Learned estimates of DFT results.

We ran ML-r2SCAN+rVV10 with HSE06 band edges on orthorhombic Gd3NbO7(010) with a cubic Ir(110) overlayer (remark: this method failed a lab check; 4f levels left out) and found that its electron barrier is 2.10 eV.

When ordered Mg0.5Cd0.5SnP2 in I-4, #82 (absolute temperature 300 K) is calculated with ML-r²SCAN, the isotopically pure lattice thermal conductivity is 15.7 W/(m K).

When In3IrO6 in Ia-3 is calculated with ML-r²SCAN, the estimated band gap is 0.45 eV.

When migration of the Se vacancy in scandium sesquiselenide (Sc2Se3) in R-3m, #166 (ion charge: -2, path: the easiest) is calculated with ML-HSE06 on a learned potential's paths, the migration barrier is 1.57 eV.

We ran ML-r²SCAN on a neutral Ru monovacancy (VRu) in magnesium copper ruthenium oxide (MgCu3Ru4O12) in Im-3, #204 (Ru-rich conditions) and found that its formation energy is 1.93 eV.

We ran ML-HSE06 + spin-orbit coupling on the interface of ZnS1−xTex (x = 0.5625) with InxAl1−xAs (x = 0.5) on a (001) InP substrate (remark: this method failed a lab check) and found that its hole barrier from the first layer into the second is -0.09 eV.

We ran ML-r²SCAN on GaB26As27 in C2, #5 (absolute temperature 300 K) and found that its isotopically pure lattice thermal conductivity is 143 W/(m K).

When the interface of In0.125Al0.3125Ga0.5625N with GaN on a (0001) Al0.0625Ga0.9375N substrate is calculated with ML-HSE06 + spin-orbit coupling (remark: this method failed a lab check), the hole barrier from the first layer into the second is -0.06 eV.

We ran ML-r²SCAN on zirconium iron bismuth nitride (Zr26Fe26Bi3N) in Fdd2, #43 and found that its shear modulus is 57 GPa.

We ran ML-r2SCAN+rVV10 on h-BN monolayer on a PdBi2 electrode and found that its unrelaxed work of separation is 0.27 J/m².

We ran ML-r2SCAN+rVV10 on Ir(111) bonded to rutile-structured MgF2(110) (remark: this method failed a lab check) and found that its work of separation is 0.57 J/m².

We ran ML-r²SCAN on Pd72AuSi23 in P1 (remark: without LO-TO splitting) and found that its highest zone-center phonon frequency is 367 cm⁻¹.

When amorphous Y0.69Si0.16La0.15O1.169N0.274 is calculated with ML-r²SCAN (remark: a learned potential made the glass), the static dielectric constant is 19.2.

When amorphous Sn74Hf13As13 oxide is calculated with ML-r²SCAN (remark: a learned potential made the glass), the static dielectric constant is 14.5.

We ran ML-HSE on amorphous As70Y30 oxide (remark: a learned potential made the glass) and found that its estimated gap with tail states is 4.68 eV.

We ran an ML model of the study of adsorption in HSE06+D4 (starting from r2SCAN's structures) on a (100) slab of cobalt nickel arsenide (CoNi14As) in Amm2, #38 and found that its adsorption energy of CO by HSE06+D4 is -2.03 eV.